Approximate values from a learned model for materials that may not exist:

AlFeNi5As4O18 (P-1) (at 300 K) was studied in ML-r2SCAN+U, where its median speed (heat carriers) equals 3.5 km/s.